Surrogate-model predictions

Within surrogate HSE06, the nearest-neighbour configuration of As substituting for Hf and substitutional Br on the O site in m-HfO2 is found to have a reaction energy gain for As_Hf(-3) + Br_O(-1) → As_Hf–Br_O(-4) of 1.49 eV.

The nearest-neighbour pair of the Li interstitial and Ti at a site normally held by Si in 4H-SiC was studied in surrogate HSE06 (remark: shallow levels aren't counted), where its CBM-referenced depth of ε(+1/0) equals 0.78 eV.

Ta on Ga's site next to interstitial Fe in wurtzite GaN was studied in ML-estimated HSE06, where its energy gain upon Ta_Ga(0) + Fe_i(0) → Ta_Ga–Fe_i(0) equals 0.65 eV.

Within ML-estimated HSE06, As in place of one N atom paired with a Ca atom occupying an Al site in wurtzite AlN (space group P63mc) (remark: shallow levels aren't counted) is found to have a (+5/+4) level measured from the valence band maximum of 0.04 eV.

As on O's site next to Ge on Hf's site in HfZrO4 (space group Pc) (an ordered alloy) was studied in ML-predicted HSE06 (remark: shallow levels aren't counted), where its charge transition level (+7/+5) below the conduction band minimum equals 4.69 eV.

Within ML-estimated HSE06, a single P atom replacing In and a single Ca atom replacing In on neighbouring sites in bixbyite In2O3 is found to have a binding energy (positive if they attract) (between neutral defects) of 3.07 eV.